Approximate values: calculated results with some random noise added.

If you need the 2D migration barrier in the (0 0 1) plane for diffusion of the Cu_Be-V_Be complex in wurtzite BeO (q = -2, unpaired electrons: 1), approximate r2SCAN gives about 1.80 eV.
If you need the barrier height for holes going from TiS3 to ZnS for cubic ZnS(110) covered by monoclinic TiS3(10-1), approximate r2SCAN+rVV10 with HSE06 band edges gives 1.18 eV.
The table lists the approximate HSE06 impurity energy at the interface relative to the Si interior for H as an interstitial at the interface of Si0.75Ge0.25 on Si(110) (1.19×10¹⁴ per cm²) (remark: the alloy is an ordered stand-in) as about -0.03 eV.
The approximate r2SCAN data give the ΔE relative to the closest pair (lowest found, q = +4, d = 4.35 Å) for a complex of a fluorine-for-carbon substitution and a phosphorus-for-carbon substitution in 4H-CSi (P63mc) (remark: F_C–P_C(+4) may not be converged) as -0.16 eV.
Note on a complex of a carbon-for-nitrogen substitution and a magnesium-for-boron substitution in h-BN (P63/mmc) (remark: C_N–Mg_B(-1) has rearranged away from the named sites): (0/-1) defect level above the top of the valence band with approximate PBE0 is about 2.60 eV.
For the association energy (isolated defects minus complex) for Fermi energy at the valence band edge of an oxygen–zinc divacancy in wurtzite OZn, approximate HSE06 yields 1.32 eV.
In the case of diffusion of the S_As-V_As complex in zincblende AsGa (q = +2) (remark: The guest and the vacancy have formal charges of one sign, so they may repel, and be kept together only by the definition), the barrier to long-range migration in three dimensions from approximate r2SCAN is about 2.35 eV.
The approximate r2SCAN data give the (+5/+3) defect level above the top of the valence band for a complex of an aluminum-for-hafnium substitution and a sulfur-for-oxygen substitution in monoclinic HfO2 (P21/c) (remark: the host may rearrange around Al_Hf–S_O(+5); Al_Hf–S_O(+5) may not be converged; a level of Al_Hf–S_O may be missing) as about -0.15 eV.
As for Si_i diffusion in corundum Al2O3 (q = 0), the Em (3D, upper bound) with approximate r2SCAN comes out at about 2.5 eV.
Turning to the Ti(Cr) alloy at 450 K, the approximate r2SCAN GB segregation free energy amounts to about -0.29 eV.
The unrelaxed W_sep obtained with approximate r2SCAN for crystalline W3AlC4 on amorphous HfSiO4 with 2 O/nm² between them (remark: a learned potential made the glass) is 1.9 J m-2.
For B for Si in plane 3 (site 2, with 4 Si as neighbours) at a contact of amorphous Ti0.33Si0.67 on Si, sample 3, the energy change on segregation from the bulk expected from approximate r2SCAN (VASP, relaxed) is about -0.18 eV.
Going by approximate r2SCAN, the barrier height for electrons going from Ge to Si0.5Ge0.5 for the Si0.5Ge0.5/Ge(001) interface (remark: the alloy is an ordered stand-in) should be 0.00 eV.
System: H_i diffusion in hexagonal BN (q = +1); functional: approximate r2SCAN; Em (3D, upper bound): about 2.76 eV.
The approximate PBE0 association energy (isolated defects minus complex) for B_Si′ + F_i′ → (B_Si-F_i)′′ for B on Si's site next to interstitial F in alpha-quartz SiO2 (P3221) (remark: B_Si–F_i(-2) is lower with its parts further apart; B_Si–F_i can rearrange into a lower defect; F_i can rearrange into a lower defect) is -1.41 eV.
